Estimated by a model fitted to DFT

crystal & symmetry & case & theory & remark & result \\
\hline
rutile germanium dioxide & - & In$_\text{Ge}$–Ga$_\text{Ge}$ & ML-predicted DFT-HSE06 & shallow levels aren't counted & ε(0/−) − E$_{v}$ 0.63 eV \\
alumina (Al$_{2}$O$_{3}$) & No. 167 & migration of the Mo interstitial, corundum, neutral charge state & surrogate DFT-r2SCAN & - & migration barrier 2.73 eV \\
beta-silicon nitride & - & Si$_\text{N}$–In$_\text{Si}$ & estimated DFT-HSE06 & - & binding energy E$_{b}$ ((In$_\text{Si}$-Si$_\text{N}$)$^{0}$ formed from In$_\text{Si}^{-}$ + Si$_\text{N}^{+}$, > 0 is attractive) 0.75 eV \\
CaF2 & Fm-3m & N on F's site next to interstitial F & ML-DFT-HSE06 & - & binding energy E$_{b}$ ((N$_\text{F}$-F$_\text{i}$)$^{4+}$ formed from N$_\text{F}^{3+}$ + F$_\text{i}^{+}$, > 0 is attractive) 1.72 eV \\
tetragonal rutile tin dioxide & - & H$_\text{i}$–La$_\text{Sn}$ & ML-predicted DFT-HSE06 & - & binding energy E$_{b}$ ((La$_\text{Sn}$-H$_\text{i}$)$^{0}$ formed from La$_\text{Sn}^{-}$ + H$_\text{i}^{+}$, > 0 is attractive) 0.79 eV \\
monoclinic zirconia & - & K$_\text{i}$–S$_\text{O}$ & estimated DFT-HSE06 & - & binding energy E$_{b}$ ((S$_\text{O}$-K$_\text{i}$)$^{0}$ formed from S$_\text{O}^{0}$ + K$_\text{i}^{0}$, > 0 is attractive) 0.34 eV \\
4H-silicon carbide & - & vanadium atom occupying a C lattice site neighboring a Mg atom occupying a Si lattice site & ML-estimated DFT-HSE06 & shallow levels aren't counted & ε(2+/+) − E$_{v}$ 0.2 eV \\
cubic diamond (carbon) & - & Ni$_\text{i}$–Sn$_\text{C}$ & ML-DFT-HSE06 & - & binding energy E$_{b}$ ((Sn$_\text{C}$-Ni$_\text{i}$)$^{+}$ formed from Sn$_\text{C}^{0}$ + Ni$_\text{i}^{+}$, > 0 is attractive) 0.38 eV \\
baddeleyite-type hafnium oxide & - & Sc$_\text{Hf}$–As$_\text{O}$ & ML-estimated DFT-HSE06 & shallow levels aren't counted & ε(6+/4+) − E$_{v}$ 1.11 eV \\
cubic indium oxide & - & Cu$_\text{i}$–C$_\text{O}$ & estimated DFT-HSE06 & - & binding energy E$_{b}$ ((C$_\text{O}$-Cu$_\text{i}$)$^{7+}$ formed from C$_\text{O}^{5+}$ + Cu$_\text{i}^{2+}$, > 0 is attractive) -2.15 eV \\
wurtzite gallium nitride & No. 186 & interstitial vanadium neighboring interstitial Be & ML-predicted DFT-HSE06 & shallow levels aren't counted & ε(4+/3+) − E$_{v}$ 1.32 eV \\
wurtzite AlN & P63mc & Mn on Al's site next to interstitial Ni & ML-predicted DFT-HSE06 & - & binding energy E$_{b}$ (neutral pair from neutral constituents, > 0 is attractive) 1.63 eV \\